Neural-network predictions for materials that may not exist (not first-principles results).

Q: What does ML-DFT-HSE06 give for La12Zr2Au2S11 in P-3m1?
A: The predicted band gap is 0.0 eV.

Q: What does ML-DFT-HSE06 give for C10H18MnN4O10 in C2/m?
A: The predicted band gap is 3.7 eV.

Q: What does ML-DFT-HSE06 give for Tb2(CN2)3 in R-3c (remark: 4f levels left out)?
A: The predicted band gap is 5.2 eV.

Q: What does ML-DFT-HSE06 give for Na2Ba6Nb2O9(PO4)2 in P-3m1?
A: The predicted band gap is 4.6 eV.

Q: What does ML-DFT-HSE06 give for CuV4Se8 in F-43m?
A: The predicted band gap is 0.0 eV.

Q: What does ML-DFT-HSE06 give for GeTeSe4 in Cm?
A: The predicted band gap is 1.0 eV.

Q: What does ML-DFT-HSE06 give for MgGeN2 in I-42d?
A: The predicted band gap is 4.0 eV.

Task: estimate the ML-DFT-HSE06 result for Ce2AlCr2At3N4 in C2/m.
Answer: predicted band gap 0.9 eV

Task: estimate the ML-DD-r2SCANH with spin-orbit coupling result for SiTeO in P21/c.
Answer: predicted band gap 3.4 eV

Q: What does ML-DFT-HSE06 give for Sr2Cr3PO4F13 in P-1?
A: The predicted band gap is 3.2 eV.

Task: estimate the ML-DFT-HSE06 result for Sr2TaWO6 in I4/m.
Answer: predicted band gap 1.0 eV

Task: estimate the ML-DFT-HSE06 result for Ca2Ni3O8 in P4332.
Answer: predicted band gap 2.7 eV